Surrogate-model predictions

[ML-predicted r2SCAN+rVV10] rock-salt ThGe(100)/cubic BaZrO3(100) stack (remark: this method failed a lab check: work of separation): interfacial work of separation = 1.69 J m-2
[ML-predicted r2SCAN+rVV10] cubic ScPt3(111)/wurtzite-derived Mg2PN3(100) stack (remark: this method failed a lab check: work of separation): interfacial work of separation = 1.61 J m-2
[ML-predicted r2SCAN+rVV10] orthorhombic Ag3Sn(001)/orthorhombic AgCu2PS4(110) stack (remark: this method failed a lab check: work of separation): interfacial work of separation = 0.64 J m-2
[ML-predicted r2SCAN+rVV10] tetragonal TiAl3(112)/hexagonal close-packed Os(10-11) stack: interfacial work of separation = 5.56 J m-2
[ML-predicted r2SCAN+rVV10] D03 LaMg3(100)/hexagonal PtSn(10-10) stack: interfacial work of separation = 2.23 J m-2
[ML-predicted r2SCAN+rVV10] tetragonal WB(001)/orthorhombic CaSc2O4(100) stack (remark: this method failed a lab check: work of separation): interfacial work of separation = 0.81 J m-2
[ML-predicted r2SCAN+rVV10] WC-type ZrTe(10-10)/α-Th(100) stack: interfacial work of separation = 1.58 J m-2
[ML-predicted r2SCAN+rVV10] anti-ThCr2Si2-type Gd2BiO2(101)/hexagonal AlB2(0001) stack: interfacial work of separation = 1.78 J m-2
[ML-predicted r2SCAN+rVV10] cubic PrH2(110)/orthorhombic NbB(001) stack: interfacial work of separation = 2.24 J m-2
[ML-predicted r2SCAN+rVV10] B-terminated VB2(0001) with a CoAl(110) overlayer (remark: this method has passed no lab check, and failed one on pairs that react): interfacial work of separation = 4.07 J m-2
[ML-predicted r2SCAN+rVV10] tetragonal MoSi2(001)/cubic Sc3InN(100) stack: interfacial work of separation = 3.67 J m-2
[ML-predicted r2SCAN+rVV10] tetragonal FePt(001)/CuAu-type NbIr(100) stack: interfacial work of separation = 4.9 J m-2
[ML-predicted r2SCAN+rVV10] trigonal TiTe2(0001)/hexagonal Hf2S(0001) stack: interfacial work of separation = 2 J m-2
[ML-predicted r2SCAN+rVV10] Pnma Ni2Si(101) on I4/mmm In(001): interfacial work of separation = 2.25 J m-2
[ML-predicted r2SCAN+rVV10] R-3m Ba3As2O8(0001) on P4/nmm PbClF(001): interfacial work of separation = 0.27 J m-2
[ML-predicted r2SCAN+rVV10] P63/mmc Pm(0001) on Pnma GeS(100) (remark: this method failed a lab check: work of separation): interfacial work of separation = 2.11 J m-2
[ML-predicted r2SCAN+rVV10] rhombohedral MoB2(10-14)/Td-TaIrTe4(001) stack: interfacial work of separation = 0.89 J m-2
[ML-predicted r2SCAN+rVV10] trigonal HfTe2(0001)/face-centered cubic Au(110) stack: interfacial work of separation = 0.88 J m-2
[ML-predicted r2SCAN+rVV10] cubic LaMg(100)/orthorhombic TiGe2(111) stack: interfacial work of separation = 2.8 J m-2
[ML-predicted r2SCAN+rVV10] rhombohedral NiCl2(0001)/cubic BaZrO3(100) stack: interfacial work of separation = 0.46 J m-2
[ML-predicted r2SCAN+rVV10] Fm-3m InTe(111) on Pm-3m Ni3Ge(111): interfacial work of separation = 1.92 J m-2
[ML-predicted r2SCAN+rVV10] orthorhombic KAuO2(010)/cubic CsCl(100) stack: interfacial work of separation = 0.38 J m-2
[ML-predicted r2SCAN+rVV10] monoclinic TaSb2(20-1)/cubic HfW2(110) stack: interfacial work of separation = 3.34 J m-2
[ML-predicted r2SCAN+rVV10] Fm-3m LaS(100) on P42/mnm ZnF2(100) (remark: this method failed a lab check: work of separation): interfacial work of separation = 1.17 J m-2
[ML-predicted r2SCAN+rVV10] PbFCl-type LaSF(001)/cubic ZnTe(100) stack: interfacial work of separation = 0.33 J m-2
[ML-predicted r2SCAN+rVV10] body-centered cubic Na(100)/trirutile ZnSb2O6(100) stack (remark: this method failed a lab check: work of separation): interfacial work of separation = 2.26 J m-2
[ML-predicted r2SCAN+rVV10] orthorhombic PtGe2(010)/CuAu-type NbIr(101) stack: interfacial work of separation = 3.09 J m-2
[ML-predicted r2SCAN+rVV10] TiSi(210) with a Zn(0001) overlayer (remark: this method has passed no lab check, and failed one on pairs that react): interfacial work of separation = 1.91 J m-2
[ML-predicted r2SCAN+rVV10] cubic TaIr3(100)/cubic ScAl3(100) stack: interfacial work of separation = 6.59 J m-2
[ML-predicted r2SCAN+rVV10] Im-3m Ir3Ge7(100) on F-43m AlSb(100) (remark: this method failed a lab check: work of separation): interfacial work of separation = 1.78 J m-2
[ML-predicted r2SCAN+rVV10] orthorhombic NbB(010)/orthorhombic Si2N2O(110) stack (remark: this method failed a lab check: work of separation): interfacial work of separation = 2.91 J m-2
[ML-predicted r2SCAN+rVV10] α-Ta(110)/cubic MgSe(100) stack (remark: this method failed a lab check: work of separation): interfacial work of separation = 1.67 J m-2